## CdHgTeSe (I2_12_12_1, orthorhombic)
ML-r2SCAN+rVV10 and r2SCAN results
elastic stiffness constant C13: 40 GPa

## BaSrScTaO6 (I-4, tetragonal)
ML-r2SCAN results
hole effective mass along the c axis: 1.95 m_e

## CaAl6Au6 (P4/nmm, tetragonal)
ML-r2SCAN results
product of bulk resistivity and mean free path (ρ0λ) along the optimal axis: 12.7 ×10⁻¹⁶ Ω m²

## La4Ce4I5Br5ClF (Cm)
ML-r2SCAN+rVV10 results
electrical resistivity times electron MFP: 116 ×10⁻¹⁶ Ω m²

## cubic NaCl (110) on orthorhombic LaInO3 (100)
ML-r2SCAN+rVV10 results
interface dipole: -0.62 eV

## RbSc(SeO3)(SeO4) (R-3m, rhombohedral)
ML-r2SCAN shifted to the HSE06 gap results
birefringence at a wavelength of 589 nm: 0.096

## Sr4Ca2Zn4In3Pd4 (P-3m1)
ML-r2SCAN results
product of bulk resistivity and mean free path (ρ0λ) along the optimal axis: 16.3 ×10⁻¹⁶ Ω m²

## Ba4NiO6 (R-3c)
ML-r2SCAN results
E(lowest non-FM order) − E(FM): -2 meV per magnetic atom